Mn4Cu4SO7 in Amm2, (111) surface, from the bulk band edges | ML-r2SCAN+U | IP 4.70 eV
Na2S2O7 in P-1, (010) surface, from the bulk band edges | ML-r2SCAN | IP 8.07 eV
ZnCoS2 (zinc cobalt sulfide) in I-42d, (111) facet, from the bulk band edges | ML-r2SCAN+rVV10 | IP 6.12 eV
BaLi8MgTe4O17 in R3, (0001) surface, from the bulk band edges | ML-HSE06 | IP 5.90 eV